Estimated by a model fitted to DFT

surrogate HSE06 run on sapphire (Al₂O₃), antimony replacing aluminum complexed with molybdenum replacing aluminum finished: binding energy (positive if they attract) (Mo_Al(+2) + Sb_Al(+2) → Mo_Al–Sb_Al(+4)) = -1.62 eV
surrogate HSE06 run on GaAs, interstitial cobalt atom complexed with oxygen replacing arsenic finished: binding energy (positive if they attract) (O_As(-1) + Co_i(+1) → O_As–Co_i(0)) = 0.96 eV
ML-HSE06 run on InGaZnO₄ in No. 10, interstitial potassium atom complexed with aluminum replacing gallium, ordered alloy finished: binding energy (positive if they attract) (Al_Ga(0) + K_i(+1) → Al_Ga–K_i(+1)) = 0.07 eV
estimated HSE06 run on 3C-SiC, palladium replacing carbon complexed with gallium replacing carbon finished: binding energy (positive if they attract) (Ga_C(0) + Pd_C(+1) → Ga_C–Pd_C(+1)) = 1.05 eV